formula & space group & theory & interband ε2 (2 eV) \\
\hline
Hf$_6$MnSe$_2$ & P-62m & ML-r²SCAN & 23.2 \\
GeAg2AlTe4 & I-42m & ML-r2SCAN+rVV10 & 4.25 \\
AlCoU & P-62m & ML-r²SCAN & 28.5 \\
ordered W$_{0.25}$Mo$_{0.75}$SrS & P-6m2 & ML-r2SCAN+rVV10 & 9.6 \\
Fe$_2$Ga$_2$Zn & P-3m1 & ML-r²SCAN & 19.0 \\
FeGa$_{14}$Hf$_2$Nb$_8$Pt$_7$ & P6$_3$/mmc & ML-r²SCAN & 23.8 \\
Gd$_3$NiS & P1 & ML-r²SCAN & 13.1 \\
Cu$_4$MgMn & F-43m & ML-r²SCAN & 13.0 \\
GaPt$_2$Sc$_6$ & Immm & ML-r²SCAN & 18.4 \\
Sr9Ca3Sn4C2O2 & P2/m & ML-r2SCAN+rVV10 & 9.8 \\
Ga$_2$Hf$_3$Ru$_3$Sn$_4$ & Amm2 & ML-r²SCAN & 22.6 \\
Ir$_4$Sc$_2$Zn$_3$ & Cmce & ML-r²SCAN & 25.4 \\
CrMnSiV & F-43m & ML-r²SCAN & 25.5 \\
BaGa$_2$Ni & Cmcm & ML-r²SCAN & 10.4 \\
Fe$_3$HfSc$_2$ & P6/m & ML-r²SCAN & 21.4 \\
Al$_8$CaCu$_2$Ge$_4$La & P4/mmm & ML-r²SCAN & 24.0 \\